| compound | method | remark | work per unit area to separate the interface into two free surfaces [J/m²] |
|---|---|---|---|
| SrS2(112) [I4/mcm]/ZnAl2O4(100) [Fd-3m] junction | ML-r²SCAN+rVV10 | this method failed a lab check | 2.0 |
| F-43m AlSb(110) on Pnma Bi2S3(100) | ML-r²SCAN+rVV10 | this method failed a lab check | 0.5 |
| TiO(001) [C2/m]/ZrO2(110) [Fm-3m] junction | ML-r²SCAN+rVV10 | this method failed a lab check | 2.1 |
| Pa-3 PdAs2(110) on Pnma NdScO3(001) | ML-r²SCAN+rVV10 | this method failed a lab check | 1.2 |
| BaF2(111) [Fm-3m]/NbO2(101) [I41/a] junction | ML-r²SCAN+rVV10 | this method failed a lab check | 0.9 |
| Fm-3m MgO(100) on F-43m ErNiSb(110) | ML-r²SCAN+rVV10 | this method failed a lab check | 0.8 |
| PbSe(111) [Fm-3m]/CaTiO3(010) [Pnma] junction | ML-r²SCAN+rVV10 | this method failed a lab check | 0.5 |
| Al(111) [Fm-3m]/CoSi(111) [P213] junction | ML-r²SCAN+rVV10 | this method failed a lab check | 3.4 |
| P4/mmm NbIr(101) on Pm-3m CsPbF3(100) | ML-r²SCAN+rVV10 | this method failed a lab check | 1.3 |
| TaAs(101) [I41md]/AlInP2(001) [P-4m2] [zincblende (100)] junction | ML-r²SCAN+rVV10 | this method failed a lab check | 1.6 |
| WC(11-20) [P-6m2]/Li3Sb(111) [Fm-3m] junction, fit 2 | ML-r²SCAN+rVV10 | this method failed a lab check | 2.0 |
| MoO2(101) [P42/mnm]/Ca3AsN(110) [Pnma] junction | ML-r²SCAN+rVV10 | this method failed a lab check | 1.5 |